Estimates, from a fitted model

For each compound: ML-estimated melting point [K]; ML-estimated Debye temperature θ_D [kelvins]; ML-estimated thermal conductivity κ [W/mK]
Li₃IrC₆N₆ = 649 271 2.73
Mg₂In = 733 230 59
TmPRu = 2109 326 12.3
LuMg3 = 1078 302 48.7
CePt₃Sn = 1603 207 5.7
PrSn₂ = 1425 221 12.8
CuI₂ = 649 134 1.48
ordered Sr₀.₅Ca₀.₅O₂ = 1491 439 2.33